Approximate values from a learned model for materials that may not exist:

1. Pd₂Ga–GaSb (001) interface: ML-r²SCAN specific interfacial energy 0.57 J m-2